Estimated by a model fitted to DFT

{"compound": "BN", "space_group": "F-43m", "system": "Ge migration by the interstitial mechanism, zinc-blende, charge 0", "method": "ML-predicted r2SCAN meta-GGA", "migration barrier [eV]": 1.75}
{"compound": "ordered Hf0.5Zr0.5O2", "space_group": "Pc", "system": "Fe-for-Hf substitution paired with a Re-for-Hf substitution, ordered alloy", "method": "ML-estimated HSE06 hybrid DFT", "binding energy of the complex for neutral pair from neutral constituents (energy cost of separating the pair) [eV]": 2.91}
{"compound": "alpha-SnO", "space_group": "P4/nmm", "system": "Mg on Sn's site next to Si on Sn's site", "method": "surrogate HSE06 hybrid DFT", "binding energy of the complex for (Mg_{Sn}-Si_{Sn})^0 formed from Mg_{Sn}^0 + Si_{Sn}^0 (energy cost of separating the pair) [eV]": 0.19}
{"compound": "2H-WSe2", "space_group": "P63/mmc", "system": "Cl on Se's site next to Si on W's site", "method": "estimated HSE06 hybrid DFT", "binding energy of the complex for (Cl_{Se}-Si_{W})^-1 formed from Cl_{Se}^+1 + Si_{W}^-2 (energy cost of separating the pair) [eV]": 1.38}
{"compound": "4H-silicon carbide", "space_group": "P6_3mc", "system": "S-for-C substitution paired with a Sb-for-C substitution", "method": "ML-estimated HSE06 hybrid DFT", "remark": "shallow levels aren't counted", "(+1/+2) double donor level above the valence band [eV]": 2.27}
{"compound": "m-zirconia", "system": "Ba-for-Zr substitution paired with a Nb-for-Zr substitution", "method": "ML-HSE06 hybrid DFT", "binding energy of the complex for Fermi level at the host's own trapped hole's level (energy cost of separating the pair) [eV]": 0}
{"compound": "quartz (silica)", "space_group": "P3_221", "system": "F-for-O substitution paired with an Y-for-Si substitution", "method": "surrogate HSE06 hybrid DFT", "remark": "shallow levels aren't counted", "(-2/0) transition level above the valence band [eV]": 6.52}
{"compound": "sinoite (disilicon dinitride oxide)", "system": "As-for-O substitution paired with a Cl-for-N substitution", "method": "ML-HSE06 hybrid DFT", "remark": "shallow levels aren't counted", "(-1/+1) transition level above the valence band [eV]": 4.25}
{"compound": "germanium", "system": "substitutional Ag dopant paired with O in an interstitial position", "method": "ML-estimated HSE06 hybrid DFT", "remark": "shallow levels aren't counted", "acceptor ionization energy (-1/0) [eV]": 0.2}
{"compound": "hexagonal germanium dioxide", "system": "Sn-for-Ge substitution paired with H in an interstitial position", "method": "surrogate HSE06 hybrid DFT", "remark": "shallow levels aren't counted", "(-1/+1) transition level above the valence band [eV]": 4.38}
{"compound": "hexagonal La2O3", "space_group": "P-3m1", "system": "Cu on La's site next to Zr on La's site", "method": "ML-HSE06 hybrid DFT", "remark": "shallow levels aren't counted", "(+1/+2) double donor level above the valence band [eV]": 0.38}
{"compound": "hafnon (hafnium silicate)", "system": "C-for-Si substitution paired with a N-for-O substitution", "method": "ML-HSE06 hybrid DFT", "remark": "shallow levels aren't counted", "(+1/+2) double donor level above the valence band [eV]": 1.78}
{"compound": "wurtzite AlN", "space_group": "P63mc", "system": "N on Al's site next to Zn on Al's site", "method": "surrogate HSE06 hybrid DFT", "remark": "shallow levels aren't counted", "(-1/0) acceptor level below the conduction band [eV]": 2.78}
{"compound": "calcium fluoride", "space_group": "Fm-3m", "system": "F-site vacancy paired with C in an interstitial position", "method": "ML-predicted HSE06 hybrid DFT", "binding energy of the complex for (V_{F}-C_{i})^0 formed from V_{F}^+1 + C_{i}^-1 (energy cost of separating the pair) [eV]": 1.84}
{"compound": "C", "space_group": "Fd-3m", "system": "O on C's site next to interstitial Ni", "method": "estimated HSE06 hybrid DFT", "binding energy of the complex for (O_{C}-Ni_{i})^0 formed from O_{C}^0 + Ni_{i}^0 (energy cost of separating the pair) [eV]": 2.72}
{"compound": "alpha-alumina", "system": "C-for-Al substitution paired with K in an interstitial position", "method": "surrogate HSE06 hybrid DFT", "binding energy of the complex for (C_{Al}-K_{i})^+1 formed from C_{Al}^0 + K_{i}^+1 (energy cost of separating the pair) [eV]": 0.96}